{"compound": "amorphous Si–Sn–In–O (15.3 at.% Si, 14.9 at.% Sn, 3.7 at.% In and 66 at.% O)", "method": "ML-r2SCAN+rVV10", "remark": "a learned potential made the glass", "Young modulus [GPa]": 85}
{"compound": "amorphous Fe67La18Ta15 oxide", "method": "ML-r2SCAN+rVV10", "remark": "a learned potential made the glass", "Young modulus [GPa]": 93}